Machine-learning estimates, not calculations

* film of barium selenide (100) on lead chloride (100): surrogate r2SCAN+rVV10 work of separation per unit area 0.4 J/m^2
* film of magnesium(0001) on molybdenum disilicide (001): surrogate r2SCAN+rVV10 work of separation per unit area 2 J/m^2
* film of SrMg(100) on CuAl(001): surrogate r2SCAN+rVV10 work of separation per unit area 2.3 J/m^2
* film of LuPd(110) on molybdenum monoboride (001): surrogate r2SCAN+rVV10 work of separation per unit area 3.2 J/m^2
* interface between gold(111) and zirconia(1̄11) (baddeleyite structure): surrogate r2SCAN+rVV10 (remark: this method failed a lab check: a work of adhesion's change between two substrates) interface separation energy 0.8 J/m^2
* film of silver(110) on diiron boride (211): surrogate r2SCAN+rVV10 work of separation per unit area 2.3 J/m^2
* P-3m1 PtSe2(0001) on F-43m GaP(111)A: surrogate r2SCAN+rVV10 (remark: this method failed a lab check: work of separation) work of separation per unit area 0.6 J/m^2
* Pm-3m NdCd(100) on P-4m2 Si3Ge(110) [diamond structure (100)]: surrogate r2SCAN+rVV10 (remark: this method failed a lab check: work of separation) work of separation per unit area 3.3 J/m^2
* P63/mmc Ho(10-10) on Cmcm ZrSi2(021): surrogate r2SCAN+rVV10 work of separation per unit area 3.2 J/m^2
* film of vanadium(100) on sodium sulfide (111): surrogate r2SCAN+rVV10 (remark: this method failed a lab check: work of separation) work of separation per unit area 0.5 J/m^2
* Na(110) on Nb-ended Nb2AlC(0001) (211 MAX structure): surrogate r2SCAN+rVV10 (remark: this method has passed no lab check, and failed one on pairs that react) interface separation energy 1.5 J/m^2
* film of Co₂MnSi(111) on nickel(II) sulfide (022̄1): surrogate r2SCAN+rVV10 work of separation per unit area 3.3 J/m^2
* film of holmium(0001) on V₃Ge(110): surrogate r2SCAN+rVV10 work of separation per unit area 3.6 J/m^2
* film of YPt₂(110) on YGe(111): surrogate r2SCAN+rVV10 work of separation per unit area 2.7 J/m^2
* Cmcm HfSi2(001) on Fm-3m La(111): surrogate r2SCAN+rVV10 work of separation per unit area 2.8 J/m^2
* film of NdCd(111) on zirconium triselenide (001): surrogate r2SCAN+rVV10 (remark: this method failed a lab check: work of separation) work of separation per unit area 1.8 J/m^2
* Fm-3m Pt(100) on R-3m GaGeTe(0001): surrogate r2SCAN+rVV10 (remark: this method failed a lab check: work of separation) work of separation per unit area 1.4 J/m^2
* film of hexagonal molybdenum disulfide (0001) on 4H silicon carbide (0001)B: surrogate r2SCAN+rVV10 work of separation per unit area 0.7 J/m^2
* film of VNi₃(001) on magnesium scandium sulfide (100): surrogate r2SCAN+rVV10 (remark: this method failed a lab check: work of separation) work of separation per unit area 1.9 J/m^2
* interface between zirconium(0001) and TaN-terminated ditantalum nitride (112̄1) (ε-Fe2N type): surrogate r2SCAN+rVV10 (remark: this method has passed no lab check, and failed one on pairs that react) interface separation energy 4.4 J/m^2
* film of titanium monoselenide (101̄0) on yttrium antimonide (100): surrogate r2SCAN+rVV10 work of separation per unit area 0.5 J/m^2
* film of vanadium phosphide (101̄0) on cobalt distannide (110): surrogate r2SCAN+rVV10 work of separation per unit area 1.9 J/m^2
* film of nickel monosilicide (001) on hexagonal gallium nitride (112̄0): surrogate r2SCAN+rVV10 (remark: this method failed a lab check: work of separation) work of separation per unit area 2.4 J/m^2
* film of vanadium(111) on ThGe(100): surrogate r2SCAN+rVV10 work of separation per unit area 2.8 J/m^2
* film of Ti₈C₅(011̄2) on zinc gallium telluride (100): surrogate r2SCAN+rVV10 (remark: this method failed a lab check: work of separation) work of separation per unit area 1.6 J/m^2
* film of ScPt₃(111) on MgMoN₂(0001): surrogate r2SCAN+rVV10 (remark: this method failed a lab check: work of separation) work of separation per unit area 3.2 J/m^2
* I41/amd Sn(110) on P-1 Nb2Se9(001): surrogate r2SCAN+rVV10 (remark: this method failed a lab check: work of separation) work of separation per unit area 0.7 J/m^2
* interface between calcium(001) and magnesium aluminate (001) (spinel type): surrogate r2SCAN+rVV10 (remark: this method failed a lab check: a work of adhesion's change between two substrates) interface separation energy 0.6 J/m^2
* film of magnesium selenide (100) on sodium lutetium sulfide (101̄4): surrogate r2SCAN+rVV10 work of separation per unit area 1.1 J/m^2
* film of RbLaO₂(0001) on cesium tellurium bromide (111): surrogate r2SCAN+rVV10 work of separation per unit area 0.3 J/m^2
* I4/mcm Hf2Ge(101) on Fm-3m SrS(100): surrogate r2SCAN+rVV10 (remark: this method failed a lab check: work of separation) work of separation per unit area 1.1 J/m^2
* film of lanthanum oxychloride (001) on PdP₂O₆(010): surrogate r2SCAN+rVV10 work of separation per unit area 0.3 J/m^2